formula & space group & case & functional & remark & result \\
\hline
VSe$_{2}$/1L-BiOBr & - & - & ML-r2SCAN+rVV10 with HSE06 band edges & this method failed a lab check & electron barrier 0.34 eV \\
monoclinic BaBi$_{2}$Rh$_{2}$ & P2$_{1}$/m & - & ML-r2SCAN+rVV10 & - & shear modulus 24.4 GPa \\
41.8In$_{2}$O$_{3}$·35.5SiO$_{2}$·22.7WO$_{3}$ glass & - & - & ML-r²SCAN & a learned potential made the glass & static dielectric constant 12.1 \\
bcc W (111) grown on YPO$_{4}$ (110) & - & - & ML-r2SCAN+rVV10 & this method failed a lab check & work of separation 1.26 J/m² \\
monoclinic Br$_{4}$GaNa & P2$_{1}$/c & (0 1 0) surface, from the bulk band edges & ML-r2SCAN+rVV10 & - & ionization potential 7.51 eV \\
triclinic B$_{21}$LiMgRu & P-1 & - & ML-r²SCAN & - & electronic permittivity 9.6 \\
monoclinic Co$_{3}$In$_{2}$LuO$_{6}$ & C2/m & - & ML-r2SCAN+U & - & shear modulus 45.5 GPa \\
amorphous Hf53Ni32La15 oxide & - & - & ML-r²SCAN & a learned potential made the glass & static dielectric constant 19.3 \\
orthorhombic Ga$_{3}$Zr$_{2}$ & Fdd2 & Ga_Zr + Zr_Ga antisite pair, charge: 0 & ML-r²SCAN & - & energy to exchange two nearby atoms 3.31 eV \\
β-Al$_{0.75}$In$_{0.5}$Ga$_{0.75}$O$_{3}$/β-(Al$_{x}$Ga$_{1-x}$)$_{2}$O$_{3}$ (x = 0.25) heterostructure, (010) orientation, at the in-plane lattice constant of β-Al$_{0.25}$Ga$_{1.75}$O$_{3}$ & - & - & an ML model of a dielectric-dependent hybrid + SOC & this method failed a lab check & electron barrier from the first layer into the second 0.57 eV \\
83SiO$_{2}$·9TeO$_{2}$·8TiO$_{2}$ glass & - & - & ML-r²SCAN & a learned potential made the glass & static dielectric constant 4.79 \\
cubic HfO$_{7}$P$_{2}$ & Pa-3 & - & ML-r²SCAN & - & shear modulus 51 GPa \\
tetragonal LaRhTi & P4/nmm & - & ML-r²SCAN & - & plasma frequency 4.07 eV \\
trigonal Al$_{6}$PbPt & P31m & - & ML-r²SCAN & - & shear modulus 33.5 GPa \\
monoclinic O$_{8}$Si$_{3}$Sr$_{2}$ & C2/m & - & ML-r2SCAN0 & without LO-TO splitting & highest zone-center phonon frequency 970 cm⁻¹ \\
monoclinic BaP$_{2}$ & P2$_{1}$/m & $\mathrm{V_{P}}$ & ML-r2SCAN with HSE06 band edges & further charges may be stable & transition level above valence band (+1/0) 0.83 eV \\
monoclinic Mo$_{3}$Si$_{4}$Y$_{2}$ & P2$_{1}$/c & (1 0 0) surface & ML-r²SCAN & - & surface energy 1.73 J/m² \\
orthorhombic Sb$_{2}$SiSr$_{5}$ & Pnma & - & ML-r2SCAN+rVV10 & - & mean electron effective mass 0.66 electron masses \\
Ga$_{3}$Al/HfSiO$_{4}$ & - & - & ML-r²SCAN & a learned potential made the glass & unrelaxed work of separation 0.75 J/m² \\
cubic double perovskite MoNiO$_{6}$Sr$_{2}$ & - & $\mathrm{V_{Mo}}^{×}$, under molybdenum-rich conditions & ML-r2SCAN+U & - & formation energy 13.44 eV \\
monoclinic Li$_{2}$Na$_{3}$O$_{6}$Re & C2/m & - & ML-HSE & - & static dielectric constant 16.8 \\
AlGaSb$_{2}$ (001) with a RhBi overlayer & - & - & ML-r²SCAN & - & interface energy 0.16 J/m² \\
PtF4 & Fdd2 & interstitial Li, in the growth that favours it most & ML-r2SCAN with HSE06 band edges & further charges may be stable & formation energy with Fermi level in mid gap 0.46 eV \\
tetragonal PdTa$_{8}$Ti$_{3}$ & P4/mmm & - & ML-r²SCAN & - & plasma frequency 4.72 eV \\
trigonal Co$_{2}$Rh$_{3}$Ta$_{39}$ & P-31m & $\mathrm{V_{Ta}}^{×}$, under tantalum-rich conditions & ML-r²SCAN & - & formation energy 2.62 eV \\
Sc$_{0.7}$Tb$_{0.3}$O$_{1.5}$ on top of InGaP$_{2}$ & - & - & ML-r2SCAN with hybrid band edges & a learned potential made the glass; this method failed a lab check; 4f levels left out & electron barrier 1.87 eV \\
orthorhombic AuNiSi & Pnma & - & ML-r²SCAN & without LO-TO splitting & highest zone-center phonon frequency 387 cm⁻¹ \\
75Ta$_{2}$O$_{5}$·14La$_{2}$O$_{3}$·11Al$_{2}$O$_{3}$ glass & - & - & ML-r2SCAN with HSE06's shift & a learned potential made the glass; this method failed a lab check & estimated Tauc gap 4.79 eV \\
monoclinic Mg$_{2}$Mo$_{2}$O$_{9}$ & C2/c & - & ML-r²SCAN & - & bulk modulus 40.0 GPa \\
amorphous In75P15Zn10 oxide & - & - & ML-r2SCAN with HSE06's shift & a learned potential made the glass; this method failed a lab check & estimated Tauc gap 2.54 eV \\
monoclinic Ba$_{2}$Na$_{3}$S$_{6}$U & C2/m & - & ML-r2SCAN+rVV10 & - & hole mass 18.2 m_e \\
Ag2ZnSnTeSe3 & Cm & at 300 K & ML-r2SCAN+rVV10 & - & isotopically pure lattice thermal conductivity 0.76 W/(m K) \\